Learned estimates of DFT results for real and hypothetical materials (not simulated directly)

## CoP₄O₁₂ [P1̄, No. 2]
ML-r2SCAN+U results
estimated band gap: 0.91 eV

## CaZrSn [R3, No. 146]
ML-r2SCAN results
estimated band gap: 0.00 eV

## ordered Ti₂Al₀.₅Ga₁.₅V [P4/mbm, No. 127]
ML-r2SCAN results
estimated band gap: 0.00 eV

## SrAs₂F₁₀ [Cc, No. 9]
ML-r2SCAN+rVV10 results
estimated band gap: 5.71 eV

## ScZr₈Mg₇O₁₆ [P1̄, No. 2]
ML-PBEsol results
estimated band gap: 0.00 eV

## Sr₃Zr₂Sn₂Sb [P4̄, No. 81]
ML-r2SCAN results
estimated band gap: 0.00 eV

## Sc10Ta4O25 [Pm]
ML-r2SCAN+rVV10 results
estimated band gap: 3.56 eV

## YSiB [P-6m2]
ML-PBEsol results
estimated band gap: 0.00 eV

## Au₂YSb [R3̄m, No. 166]
ML-r2SCAN+rVV10 results
estimated band gap: 0.00 eV

## ZnSnP4O12 [C2/c]
ML-r2SCAN results
estimated band gap: 4.43 eV

## BaLa2GeS2 [P-3m1]
ML-r2SCAN+rVV10 results
estimated band gap: 0.00 eV

## Zn₃O₂Se [I4̄, No. 82]
ML-r2SCAN+rVV10 results
estimated band gap: 1.04 eV

## Li₃NiBF₈ [C2/m, No. 12]
ML-r2SCAN+rVV10 results
estimated band gap: 3.42 eV

## MnW₇Se₁₅Br [Cm, No. 8]
ML-r2SCAN+rVV10 results
estimated band gap: 0.04 eV

## HfTiNbSn [P4mm]
ML-r2SCAN results
estimated band gap: 0.00 eV

## K₂LiSbBr₆ [R3̄, No. 148]
ML-r2SCAN+rVV10 results
estimated band gap: 2.91 eV